# Approximate values from a learned model for real and hypothetical materials

Calculations on the CdS1−xSex (x = 0.3125)–In0.1875Al0.8125As0.8125Sb0.1875 heterointerface grown on InP(001) with ML-HSE06 with spin–orbit coupling (remark: this method failed a lab check) yield an E_v(CdS0.6875Se0.3125) - E_v(In0.1875Al0.8125As0.8125Sb0.1875) of -1.1 eV.

With ML-HSE06 with spin–orbit coupling, we obtain for the Ge–Si1−xGex (x = 0.59375) heterointerface grown on Si0.5Ge0.5(001) (remark: this method failed a lab check) an E_v(Ge) - E_v(Si0.40625Ge0.59375) of 0.4 eV.

Calculations on the AlAs–InxGa1−xP (x = 0.75) heterointerface grown on In0.875Al0.125As(001) with ML-HSE06 with spin–orbit coupling (remark: this method failed a lab check) yield an E_v(AlAs) - E_v(In0.75Ga0.25P) of 0.0 eV.

With ML-HSE06 with spin–orbit coupling, we obtain for the Si1−xSnx (x = 0.09375)–InxGa1−xP (x = 0.5) heterointerface grown on Si0.25Ge0.75(110) (remark: this method failed a lab check) an E_v(Si0.90625Sn0.09375) - E_v(In0.5Ga0.5P) of 0.4 eV.

With ML-HSE06 with spin–orbit coupling, we obtain for the GaAs–AlxGa1−xAs (x = 0.0625) heterointerface grown on AlAs0.125P0.875(001) (remark: this method failed a lab check) an E_v(GaAs) - E_v(Al0.0625Ga0.9375As) of 0.0 eV.

Calculations on the GaAs1−xSbx (x = 0.625)–ZnSe heterointerface grown on InP(001) with ML-HSE06 with spin–orbit coupling (remark: this method failed a lab check) yield an E_v(GaAs0.375Sb0.625) - E_v(ZnSe) of 1.3 eV.

With ML-HSE06 with spin–orbit coupling, we obtain for Hg0.0625Zn0.9375Te/In0.625Al0.125Ga0.25As0.6875Sb0.3125 on GaSb(110) (remark: this method failed a lab check) an E_v(Hg0.0625Zn0.9375Te) - E_v(In0.625Al0.125Ga0.25As0.6875Sb0.3125) of -0.3 eV.

With ML-HSE06 with spin–orbit coupling, we obtain for InAs0.5625P0.4375/In0.1875Al0.8125As on InP(001) (remark: this method failed a lab check) an E_v(InAs0.5625P0.4375) - E_v(In0.1875Al0.8125As) of 0.2 eV.

With ML-HSE06 with spin–orbit coupling, we obtain for the Ge–ZnxCd1−xS (x = 0.5625) heterointerface grown on GaAs(001) (remark: this method failed a lab check) an E_v(Ge) - E_v(Zn0.5625Cd0.4375S) of 2.0 eV.

With ML-HSE06 with spin–orbit coupling, we obtain for the In0.1875Al0.125Ga0.6875As0.75P0.25–In0.125Ga0.875As0.1875P0.8125 heterointerface grown on GaAs(001) (remark: this method failed a lab check) an E_v(In0.1875Al0.125Ga0.6875As0.75P0.25) - E_v(In0.125Ga0.875As0.1875P0.8125) of 0.1 eV.

With ML-HSE06 with spin–orbit coupling, we obtain for the AlxGa1−xAs (x = 0.0625)–Ge heterointerface grown on Ge(001) (remark: this method failed a lab check) an E_v(Al0.0625Ga0.9375As) - E_v(Ge) of -0.6 eV.

With ML-HSE06 with spin–orbit coupling, we obtain for InAs/Zn0.4375Cd0.5625S on Ge(001) (remark: this method failed a lab check) an E_v(InAs) - E_v(Zn0.4375Cd0.5625S) of 1.7 eV.

Calculations on CdS0.875Se0.125/GaAs0.0625Sb0.9375 on InP(001) with ML-HSE06 with spin–orbit coupling (remark: this method failed a lab check) yield an E_v(CdS0.875Se0.125) - E_v(GaAs0.0625Sb0.9375) of -2.0 eV.

With ML-HSE06 with spin–orbit coupling, we obtain for the InAs1−xPx (x = 0.625)–In0.4375Al0.375Ga0.1875As heterointerface grown on InP(001) (remark: this method failed a lab check) an E_v(InAs0.375P0.625) - E_v(In0.4375Al0.375Ga0.1875As) of 0.0 eV.

With ML-HSE06 with spin–orbit coupling, we obtain for the InP–In0.25Al0.75As0.875Sb0.125 heterointerface grown on InP(001) (remark: this method failed a lab check) an E_v(InP) - E_v(In0.25Al0.75As0.875Sb0.125) of -0.3 eV.

With ML-HSE06 with spin–orbit coupling, we obtain for the In0.1875Al0.625Ga0.1875N–InxAl1−xN (x = 0.1875) heterointerface grown on Al0.5Ga0.5N(10−10) (remark: this method failed a lab check) an E_v(In0.1875Al0.625Ga0.1875N) - E_v(In0.1875Al0.8125N) of 0.1 eV.

Calculations on the GaAs1−xSbx (x = 0.625)–InxGa1−xAs (x = 0.3125) heterointerface grown on InP(001) with ML-HSE06 with spin–orbit coupling (remark: this method failed a lab check) yield an E_v(GaAs0.375Sb0.625) - E_v(In0.3125Ga0.6875As) of 0.4 eV.

With ML-HSE06 with spin–orbit coupling, we obtain for the InxGa1−xAs (x = 0.4375)–AlxGa1−xAs (x = 0.875) heterointerface grown on GaAs0.5625P0.4375(001) (remark: this method failed a lab check) an E_v(In0.4375Ga0.5625As) - E_v(Al0.875Ga0.125As) of 0.7 eV.

Calculations on the GaAs–In0.125Al0.75Ga0.125As0.5Sb0.5 heterointerface grown on In0.1875Ga0.8125As(001) with ML-HSE06 with spin–orbit coupling (remark: this method failed a lab check) yield an E_v(GaAs) - E_v(In0.125Al0.75Ga0.125As0.5Sb0.5) of -0.2 eV.

With ML-HSE06 with spin–orbit coupling, we obtain for the InxAl1−xAs (x = 0.25)–In0.3125Ga0.6875As0.125Sb0.875 heterointerface grown on InP(001) (remark: this method failed a lab check) an E_v(In0.25Al0.75As) - E_v(In0.3125Ga0.6875As0.125Sb0.875) of -1.2 eV.

With ML-HSE06 with spin–orbit coupling, we obtain for the GaN–InxGa1−xN (x = 0.375) heterointerface grown on InN(10−10) (remark: this method failed a lab check) an E_v(GaN) - E_v(In0.375Ga0.625N) of 0.0 eV.

With ML-HSE06 with spin–orbit coupling, we obtain for the In0.125Al0.6875Ga0.1875As0.875P0.125–In0.5Al0.5As0.1875P0.8125 heterointerface grown on GaAs(001) (remark: this method failed a lab check) an E_v(In0.125Al0.6875Ga0.1875As0.875P0.125) - E_v(In0.5Al0.5As0.1875P0.8125) of 0.2 eV.

With ML-HSE06 with spin–orbit coupling, we obtain for the InxGa1−xAs (x = 0.5)–HgxCd1−xS (x = 0.5625) heterointerface grown on GaP(001) (remark: this method failed a lab check) an E_v(In0.5Ga0.5As) - E_v(Hg0.5625Cd0.4375S) of 1.0 eV.

Calculations on the In0.1875Ga0.8125As0.0625Sb0.9375–In0.5Al0.25Ga0.25As heterointerface grown on GaSb(001) with ML-HSE06 with spin–orbit coupling (remark: this method failed a lab check) yield an E_v(In0.1875Ga0.8125As0.0625Sb0.9375) - E_v(In0.5Al0.25Ga0.25As) of 0.6 eV.

Calculations on the AlSb–AlxGa1−xSb (x = 0.125) heterointerface grown on GaSb(110) with ML-HSE06 with spin–orbit coupling (remark: this method failed a lab check) yield an E_v(AlSb) - E_v(Al0.125Ga0.875Sb) of -0.4 eV.

Calculations on In0.1875Al0.0625Ga0.75As/AlAs0.6875P0.3125 on GaAs(001) with ML-HSE06 with spin–orbit coupling (remark: this method failed a lab check) yield an E_v(In0.1875Al0.0625Ga0.75As) - E_v(AlAs0.6875P0.3125) of 0.7 eV.

Calculations on the Si1−xGex (x = 0.0625)–Si1−xGex (x = 0.75) heterointerface grown on Si0.96875Sn0.03125(001) with ML-HSE06 with spin–orbit coupling (remark: this method failed a lab check) yield an E_v(Si0.9375Ge0.0625) - E_v(Si0.25Ge0.75) of -0.7 eV.

With ML-HSE06 with spin–orbit coupling, we obtain for the Zn0.125Mg0.875S0.875Te0.125–Si1−xGex (x = 0.8125) heterointerface grown on Ge(110) (remark: this method failed a lab check) an E_v(Zn0.125Mg0.875S0.875Te0.125) - E_v(Si0.1875Ge0.8125) of -2.1 eV.

With ML-HSE06 with spin–orbit coupling, we obtain for the InxAl1−xAs (x = 0.8125)–AlxGa1−xAs (x = 0.875) heterointerface grown on GaAs0.75Sb0.25(110) (remark: this method failed a lab check) an E_v(In0.8125Al0.1875As) - E_v(Al0.875Ga0.125As) of 0.6 eV.

Calculations on InAs0.5625P0.4375/In0.25Al0.1875Ga0.5625As0.6875Sb0.3125 on GaSb(001) with ML-HSE06 with spin–orbit coupling (remark: this method failed a lab check) yield an E_v(InAs0.5625P0.4375) - E_v(In0.25Al0.1875Ga0.5625As0.6875Sb0.3125) of -0.4 eV.

Calculations on the InxGa1−xAs (x = 0.875)–AlxGa1−xSb (x = 0.5) heterointerface grown on In0.1875Ga0.8125Sb(110) with ML-HSE06 with spin–orbit coupling (remark: this method failed a lab check) yield an E_v(In0.875Ga0.125As) - E_v(Al0.5Ga0.5Sb) of -0.3 eV.

Calculations on the InxAl1−xP (x = 0.0625)–In0.125Al0.875As0.25P0.75 heterointerface grown on GaAs(001) with ML-HSE06 with spin–orbit coupling (remark: this method failed a lab check) yield an E_v(In0.0625Al0.9375P) - E_v(In0.125Al0.875As0.25P0.75) of -0.1 eV.